Approximate values: calculated results with some random noise added.

Estimated unrelaxed work of adhesion for 1L-BiOBr in contact with Co(0001) (approximate r²SCAN+rVV10): 1.3 J m-2.
The table lists the approximate r2SCAN meta-GGA free energy of grain boundary segregation for hafnium in silver at 800 K as 0.14 eV.
The approximate r2SCAN meta-GGA result for the charge-state transition level (+3/+2) referenced to the VBM of the complex formed by indium-site silicon and indium-site silicon in bixbyite indium sesquioxide (Ia-3) is about -0.64 eV.
The predicted dopant energy at the interface relative to that in bulk GaAs for Sc replacing Al or Ga at the interface of Al₀.₂₅Ga₀.₇₅As grown on GaAs(001) (1.56·10¹⁴ at./cm²), using approximate HSE06 hybrid DFT, is -0.04 eV.
As for a Σ5(210) grain boundary in Ir with S for its roomy atom, the ΔE_seg per defect with approximate r²SCAN (Ansatz, on a learned potential's structure, mesh ang: 24) comes out at -2.09 eV.
What does approximate r²SCAN with hybrid band edges give for the valence-band offset (InAlAs₂ minus B₂O₃) of an a-B₂O₃/InAlAs₂ stack (remark: a learned potential made the glass; this method failed its lab check)? about 4.09 eV.
If you need the complex binding energy for Sn_Ga⁺¹ + V_Ga⁻¹ -> (Sn_Ga–V_Ga)⁰ (energy released on pairing) for the complex formed by gallium-site tin and a vacancy on the gallium sublattice in monoclinic gallia (remark: Sn_Ga–v_Ga can rearrange into a lower defect; v_Ga can rearrange into a lower defect), approximate HSE06 hybrid DFT gives about 1.07 eV.
